Estimated by a model fitted to DFT

estimated r2SCAN+rVV10 gives Ho(0001) (P6<sub>3</sub>/mmc) with a Fe<sub>2</sub>B(001) (I4/mcm) overlayer an interfacial work of separation of 4.01 J m⁻². estimated r2SCAN+rVV10 predicts that ScF<sub>3</sub>(100) (Pm-3m) with a Sn(110) (I4<sub>1</sub>/amd) overlayer (remark: this method failed a lab check: work of separation) has an interfacial work of separation of 0.44 J m⁻². estimated r2SCAN+rVV10 gives SiO<sub>2</sub>(001) (P4<sub>1</sub>2<sub>1</sub>2) with a SrZn<sub>2</sub>P<sub>2</sub>(0001) (P-3m1) overlayer an interfacial work of separation of 1.28 J m⁻². estimated r2SCAN+rVV10 gives F-43m CdS(111)A on P63mc CuI(10-10) an interfacial work of separation of 0.63 J m⁻². estimated r2SCAN+rVV10 predicts that Cu<sub>2</sub>HgGeS<sub>4</sub>(110) (I-42m) with an YSi<sub>2</sub>(101) (I4<sub>1</sub>/amd) overlayer (remark: this method failed a lab check: work of separation) has an interfacial work of separation of 1.88 J m⁻². estimated r2SCAN+rVV10 predicts that MoB<sub>2</sub>(01-12) (R-3m) with a TiAl(110) (P4/mmm) overlayer has an interfacial work of separation of 4.14 J m⁻². estimated r2SCAN+rVV10 gives La<sub>2</sub>Si<sub>2</sub>O<sub>7</sub>(011) (P2<sub>1</sub>/c) with a ZrRu(110) (Pm-3m) overlayer (remark: this method failed a lab check: work of separation) an interfacial work of separation of 1.39 J m⁻². estimated r2SCAN+rVV10 gives Ti(0001) (P6<sub>3</sub>/mmc) with a Ni<sub>2</sub>Si(100) (Pnma) overlayer an interfacial work of separation of 4.83 J m⁻². estimated r2SCAN+rVV10 predicts that VP(10-10) (P6<sub>3</sub>/mmc) with a Ni<sub>3</sub>P(110) (I-4) overlayer has an interfacial work of separation of 2.51 J m⁻². estimated r2SCAN+rVV10 gives Sm<sub>2</sub>O<sub>2</sub>Se(01-11) (P-3m1) with a NbGa<sub>3</sub>(001) (I4/mmm) overlayer (remark: this method failed a lab check: work of separation) an interfacial work of separation of 1.34 J m⁻². estimated r2SCAN+rVV10 gives thortveitite-type Y<sub>2</sub>Si<sub>2</sub>O<sub>7</sub>(111) with a Ni(111) overlayer (remark: this method failed a lab check: a work of adhesion's change between two substrates) an interfacial work of separation of 1.01 J m⁻². estimated r2SCAN+rVV10 predicts that ScPdSb(110) (F-43m) with a CaBr<sub>2</sub>(110) (Pnnm) overlayer has an interfacial work of separation of 0.64 J m⁻². estimated r2SCAN+rVV10 predicts that NbSi<sub>2</sub>(10-11) (P6<sub>2</sub>22) with a ZrSiS(001) (P4/nmm) overlayer has an interfacial work of separation of 1.27 J m⁻². estimated r2SCAN+rVV10 gives Fm-3m Ni(111) on I4/m Nb5Se4(110) an interfacial work of separation of 2.43 J m⁻². estimated r2SCAN+rVV10 predicts that orthorhombic perovskite-type CaTiO<sub>3</sub>(001) with a Sc(0001) overlayer (remark: this method failed a lab check: a work of adhesion's change between two substrates) has an interfacial work of separation of 2.63 J m⁻². estimated r2SCAN+rVV10 predicts that Pnnm Ti2Se(110) on Fm-3m Co2MnSi(110) has an interfacial work of separation of 3.35 J m⁻². estimated r2SCAN+rVV10 gives SrGa<sub>4</sub>(112) (I4/mmm) with a HoS(100) (Fm-3m) overlayer an interfacial work of separation of 1.13 J m⁻². estimated r2SCAN+rVV10 predicts that Pm-3m LaAlO3(110) on Pnma NdGaO3(100) has an interfacial work of separation of 3.37 J m⁻². estimated r2SCAN+rVV10 predicts that LaCuO<sub>3</sub>(10-14) (R-3c) with a Bi<sub>4</sub>Se<sub>3</sub>(0001) (R-3m) overlayer has an interfacial work of separation of 0.92 J m⁻². estimated r2SCAN+rVV10 gives Ag(001) on Na2O(110) (antifluorite structure) (remark: this method failed a lab check: a work of adhesion's change between two substrates) an interfacial work of separation of 0.95 J m⁻². estimated r2SCAN+rVV10 gives AlInAs<sub>2</sub>(100) (P-4m2) [zincblende (110)] with a ScNi<sub>2</sub>(111) (Fd-3m) overlayer (remark: this method failed a lab check: work of separation) an interfacial work of separation of 2.3 J m⁻². estimated r2SCAN+rVV10 predicts that ZnIn<sub>2</sub>Se<sub>4</sub>(100) (I-4) with a NbIr(100) (P4/mmm) overlayer (remark: this method failed a lab check: work of separation) has an interfacial work of separation of 2.15 J m⁻². estimated r2SCAN+rVV10 predicts that TmNiSb(110) (F-43m) with a TiSi(110) (Pnma) overlayer (remark: this method failed a lab check: work of separation) has an interfacial work of separation of 2.21 J m⁻². estimated r2SCAN+rVV10 gives PdCu<sub>3</sub>(110) (Pm-3m) with a Gd<sub>2</sub>BiO<sub>2</sub>(103) (I4/mmm) overlayer an interfacial work of separation of 1.74 J m⁻². estimated r2SCAN+rVV10 gives CaTiO<sub>3</sub>(010) (Pnma) with a Cu(100) (Fm-3m) overlayer (remark: this method failed a lab check: work of separation) an interfacial work of separation of 1.19 J m⁻². estimated r2SCAN+rVV10 gives Pnma ZrPtGe(001) on I4/mmm In(101) an interfacial work of separation of 2.27 J m⁻². estimated r2SCAN+rVV10 predicts that Ba<sub>2</sub>MgWO<sub>6</sub>(110) (Fm-3m) with a SrZrO<sub>3</sub>(001) (Pnma) overlayer has an interfacial work of separation of 1.3 J m⁻². estimated r2SCAN+rVV10 predicts that PtS(101) (P4<sub>2</sub>/mmc) with a PdGa(100) (P2<sub>1</sub>3) overlayer (remark: this method failed a lab check: work of separation) has an interfacial work of separation of 1.77 J m⁻². estimated r2SCAN+rVV10 gives Nb<sub>5</sub>Si<sub>3</sub>(101) (I4/mcm) with a PtCoO<sub>2</sub>(0001) (R-3m) overlayer an interfacial work of separation of 6.3 J m⁻². estimated r2SCAN+rVV10 gives BeF<sub>2</sub>(10-10) (P3<sub>1</sub>21) with a WB<sub>2</sub>(0001) (P6<sub>3</sub>/mmc) overlayer (remark: this method failed a lab check: work of separation) an interfacial work of separation of 1.05 J m⁻². estimated r2SCAN+rVV10 gives HgPo(110) (Fm-3m) with a PtAl(110) (P2<sub>1</sub>3) overlayer an interfacial work of separation of 1.91 J m⁻². estimated r2SCAN+rVV10 gives Fe(110) (Im-3m) with a ScGe(001) (Cmcm) overlayer an interfacial work of separation of 2.98 J m⁻².